Surrogate-model predictions for real and hypothetical materials (not simulated directly).

## amorphous boron silicon oxynitride (Si/(B+Si) = 0.29, N/(N+O) = 0.32)
ML-r2SCAN+rVV10 results
remark: a learned potential made the glass
ΔEf: -2.04 eV atom⁻¹

## BaTiO3/Sr0.5Pb0.5Zr0.25Sn0.75O3 heterostructure, coherently strained to (001)-oriented SrTiO3
an ML model of a dielectric-dependent hybrid with spin–orbit coupling results
remark: this method failed a lab check
valence band offset (BaTiO3 relative to Sr0.5Pb0.5Zr0.25Sn0.75O3): -0.33 eV